Estimated by a model fitted to DFT

## α-quartz silicon dioxide (P3_221), complex of an O interstitial and interstitial F
ML-predicted DFT-HSE06 results
binding energy (positive if they attract) (F_i(-1) + O_i(-2) → F_i–O_i(-3)): -1.01 eV

## diamond cubic Si (Fd-3m), interstitial Cr next to interstitial Na
ML-estimated DFT-HSE06 results
binding energy (positive if they attract) (between neutral defects): 0.3 eV

## monoclinic ordered Hf0.5Zr0.5O2 (Pc), complex of a Ti-on-Zr substitution and a Se-on-O substitution, an ordered alloy
estimated DFT-HSE06 results
binding energy (positive if they attract) (Se_O(0) + Ti_Zr(0) → Se_O–Ti_Zr(0)): 0.68 eV

## Ge (germanium), complex of substitutional Mg and substitutional In
surrogate DFT-HSE06 results
binding energy (positive if they attract) (In_Ge(-1) + Mg_Ge(-2) + 3 h⁺ → In_Ge–Mg_Ge(0)): 0.11 eV

## baddeleyite (zirconium oxide), complex of a Fe-on-Zr substitution and an Al-on-Zr substitution
estimated DFT-HSE06 results
binding energy (positive if they attract) (between neutral defects): 0.59 eV

## tetragonal rutile stannic oxide, complex of a Nb-on-Sn substitution and a La-on-Sn substitution
surrogate DFT-HSE06 results
binding energy (positive if they attract) (La_Sn(0) + Nb_Sn(+1) → La_Sn–Nb_Sn(+1)): 0.52 eV

## monoclinic hafnium dioxide, complex of interstitial Cu and a Nb-on-Hf substitution
estimated DFT-HSE06 results
binding energy (positive if they attract) (Nb_Hf(+1) + Cu_i(+2) → Nb_Hf–Cu_i(+3)): -0.32 eV

## bixbyite scandium(III) oxide, complex of interstitial Ni and a Si-on-Sc substitution
estimated DFT-HSE06 results
binding energy (positive if they attract) (Si_Sc(+1) + Ni_i(+1) → Si_Sc–Ni_i(+2)): 0.46 eV

## 4H-silicon carbide, complex of interstitial Cu and a Ga-on-Si substitution
ML-estimated DFT-HSE06 results
binding energy (positive if they attract) (Ga_Si(-1) + Cu_i(+1) → Ga_Si–Cu_i(0)): 0.8 eV

## sinoite (disilicon dinitride oxide), complex of a W-on-Si substitution and a P-on-Si substitution
surrogate DFT-HSE06 results
binding energy (positive if they attract) (P_Si(+1) + W_Si(-1) → P_Si–W_Si(0)): 1.3 eV

## beta-gallia (C2/m), complex of interstitial F and a Mg-on-Ga substitution
ML-predicted DFT-HSE06 results
binding energy (positive if they attract) (Mg_Ga(0) + F_i(+1) → Mg_Ga–F_i(+1)): 0.86 eV

## cubic diamond (carbon), complex of a single vacancy and substitutional Au
ML-predicted DFT-HSE06 results
binding energy (positive if they attract) (between neutral defects): 7.98 eV